{"formula": "film of ZrS(001) on Bi2Te2S(0001)", "xc": "ML-r2SCAN+rVV10 with HSE06 band edges", "remark": "this method failed a lab check", "electron barrier [eV]": -0.96}
{"formula": "Nb2N3", "sg": "Fddd", "xc": "ML-DFT (r2SCAN)", "plasma frequency [eV]": 2.95}
{"formula": "a-Al63Si17Zr20", "xc": "ML-DFT (r2SCAN)", "remark": "a learned potential made the glass", "formation energy [eV/atom]": -0.23}
{"formula": "KN2H5", "sg": "Pnma", "xc": "ML-DFT (r2SCAN)", "shear modulus [GPa]": 7.5}
{"formula": "Ti3Mn2Si4W3", "sg": "R3", "xc": "ML-DFT (r2SCAN)", "resistivity at 300 K [μΩ cm]": 98}
{"formula": "HgZn7Te8", "sg": "F-43m", "case": "neutral Zn vacancy, Zn-rich", "xc": "ML-r2SCAN+rVV10", "formation energy [eV]": 2.20}
{"formula": "BiScO3(010)/Ca3PN(110) interface", "xc": "ML-r2SCAN+rVV10 with HSE06 band edges", "valence offset (film less substrate) [eV]": -3.00}
{"formula": "CdZnTe2(001) covered by RhGa", "xc": "ML-DFT (r2SCAN)", "interface energy [J/m²]": 0.96}
{"formula": "Zn3Lu2O8", "sg": "C2", "xc": "ML-r2SCAN+U", "hole mass [m_e]": 3.15}
{"formula": "BAs(001) covered by ZrNi2Si2", "xc": "ML-DFT (r2SCAN)", "interface energy [J/m²]": 1.22}
{"formula": "non-crystalline As43S57", "xc": "ML-r2SCAN+D3", "remark": "a learned potential made the glass", "formation energy [eV/atom]": -0.05}
{"formula": "Co5NiO12", "sg": "P-1", "xc": "ML-hybrid DFT (HSE06)", "electronic permittivity": 8.4}